| crystal | symmetry | method | shear modulus [GPa] |
|---|---|---|---|
| orthorhombic B4ErIr | Pbam | ML-DFT-PBEsol | 163 |
| trigonal B4C12Ta13V | P-3m1 | ML-DFT-r2SCAN | 228 |
| rhombohedral Co3Ti2Zn | R-3m | ML-DFT-r2SCAN | 63 |
| hexagonal GaSeY2 | P63/mmc | ML-r²SCAN+rVV10 | 38.7 |
| tetragonal InSe32Ti15 | P-4m2 | ML-DFT-PBEsol | 22.7 |
| trigonal Be2MnRhSnV6 | P3m1 | ML-DFT-r2SCAN | 83 |
| monoclinic Al8GaRh4Y4 | C2/m | ML-DFT-r2SCAN | 52 |
| cubic Ba2O6ScZn | Fm-3m | ML-r²SCAN+U | 54 |
| hexagonal Al3Ti7V | P6/mmm | ML-DFT-r2SCAN | 71 |
| TlCr2Be15 | P3m1 | ML-DFT-r2SCAN | 114 |
| MnAl | Pm-3m | ML-DFT-PBEsol | 80 |
| monoclinic Li5Ti | C2/m | ML-DFT-r2SCAN | 10.9 |
| monoclinic NaNbO3 | C2/c | ML-DFT-r2SCAN | 20.8 |
| orthorhombic AuC2Ti4 | Cmcm | ML-DFT-r2SCAN | 105 |
| triclinic CuO4VZn | P1 | ML-r²SCAN+U | 25.0 |
| Dy2PbTe | P63/mmc | ML-DFT-r2SCAN | 33.3 |